Compound & Symmetry & System & Method & Energy cost of swapping two nearby atoms [eV] \\
\hline
orthorhombic Tl2PdTe2 & Pbam, orthorhombic & single Pd ↔ Te site swap, charge: 0 & ML-DFT-r2SCAN & 1.72 \\
monoclinic RbZn4(BO3)3 & P2/c, monoclinic & single B ↔ Zn site swap, charge: 0 & ML-DFT-r2SCAN & 2.04 \\
Ca2MgAu4Si3 & P-4m2 & Ca and Au on each other's sites, charge: 0 & ML-DFT-r2SCAN & 2.45 \\
tetragonal MnSbTe2 & I-42d, tetragonal & single Mn ↔ Sb site swap, charge: 0 & ML-r2SCAN+rVV10 & 0.85 \\
monoclinic Na2CsHoF6 & P2_1/c, monoclinic & single Cs ↔ Na site swap, charge: 0 & ML-DFT-r2SCAN & 1.08 \\
tetragonal Hf6Ta5W2C10 & P-4, tetragonal & single Hf ↔ Ta site swap, charge: 0 & ML-DFT-r2SCAN & -0.08 \\
Pd7As2Te & I4/mmm & Pd and As on each other's sites, charge: 0 & ML-DFT-r2SCAN & 1.76 \\
Ba9Sr8Eu3Co6W27O & C2/c & Ba and Eu on each other's sites, charge: 0 & ML-DFT-r2SCAN & 0.46 \\